* Ti3ZnAs6 [R-3m]: ML-r2SCAN+rVV10 R at the reflectance dip 49.0 %
* CaGeGaS<sub>3</sub> [Cm], S monovacancy (VS), in the growth that favours it most: ML-r2SCAN with HSE06 band edges (remark: further charges may be stable) E<sub>form</sub> at the VBM (q = +2) 0.52 eV
* Zn<sub>4</sub>Te<sub>2</sub>Se<sub>5</sub>O<sub>4</sub> [Pca2<sub>1</sub>]: ML-r²SCAN Frohlich constant for electrons 1.55
* RbLaO<sub>2</sub> [R-3m]: ML-r²SCAN F<sub>vib</sub>(1000 K) -370 meV per atom
* V-terminated V<sub>3</sub>Si (001) covered by Ti (0001): ML-r2SCAN+rVV10 (remark: this method failed a lab check) contact angle θ 28 deg
* BaCa<sub>3</sub>Ti<sub>4</sub>Sb<sub>8</sub> [Cmcm]: ML-r2SCAN+rVV10 Poisson ratio 0.266
* SrSi(BO<sub>3</sub>)<sub>2</sub> [Ibam]: ML-r2SCAN shifted to the HSE06 gap Abbe value 81
* ScBiSiO<sub>5</sub> [Pbca]: ML-r2SCAN shifted to the HSE06 gap + spin-orbit coupling direct absorption onset at α = 1 μm⁻¹ 4.65 eV